| Formula | Method | Remark | Estimated Tauc gap [eV] |
|---|---|---|---|
| amorphous Te₄₅Zr₂₈Sb₁₄Si₁₃ | ML-r²SCAN with HSE06's shift | a learned potential made the glass; this method failed a lab check | 1.25 |